Formula	Space group	Method	εs
Ta3CuO8	Ibam	ML-r2SCANh	42.4
LuLiP4O12	C2/c	ML-r2SCAN and HSE06	5.92
CaC2O5	Pc	ML-DFT-HSE06	5.83
ZnY2SO7	P2	ML-DFT-r2SCAN	13.6
Be4AgI5	C2221	ML-HSEsol	5.68
Sb3Te4AsS2	P21/m	ML-HSEsol	99
CuGeF6	R-3	ML-DFT-r2SCAN	5.61
SmOCl	P4/nmm	ML-r2SCAN and r2SCAN+rVV10	13.1
CrBaSO6	C2	ML-r2SCAN and HSE06	12.2
Cr2V4Ba4Si2O21	P-1	ML-r2SCAN+U and HSE06	10.5
SnGaCuTe4	I-4	ML-DFT-r2SCAN	15.1
CoGeO2	C2/m	ML-r2SCAN+U, with HSE06's ε∞	12.9
Cd2BeO3	Cmc21	ML-DFT-r2SCAN	11.2
Bi2HgCdTe4I2	Pm	ML-r2SCAN and r2SCAN+rVV10	28.7
NaBiWMoO8	I-4	ML-DFT-HSE06	28.3
IrY6O12	R-3	ML-PBEsol+U	20.6
RuAg2CaF8	P2/m	ML-r2SCAN and HSE06	7.0
MnAs2O5	Cc	ML-r2SCAN+U, with HSE06's ε∞	8.1
Ba4Cr5Kr6F50	C2/c	ML-DFT-r2SCAN	7.1
Zn2MgTe3	Imm2	ML-HSEsol	8.9
ULaO2Cl2	P4mm	ML-r2SCAN+U, with HSE06's ε∞	15.9
CoMgDyS3O12	Cc	ML-r2SCAN+U and HSE06	7.9
BiSc2Mg2Se4O19	Fdd2	ML-DFT-r2SCAN	12.3
Tb3CoO7	Ama2	ML-r2SCAN+U	19.5
SnCa2SiAs4	I-4	ML-r2SCAN and r2SCAN+rVV10	16.5
TlInS3	P21/c	ML-DFT-r2SCAN	24.8
FrAs4O6Br	P6/mmm	ML-DFT-r2SCAN	10.5
MgP2	P21/c	ML-DFT-r2SCAN	8.5
tetragonal WNiSr2O6	-	ML-r2SCAN and HSE06	19.0
Cu2Na3KP2	Pm	ML-DFT-r2SCAN	13.4
MnCrCdWO6	Cmmm	ML-r2SCAN+U	28.4
Ge2OF2	C2/m	ML-r2SCAN and r2SCAN+rVV10	12.6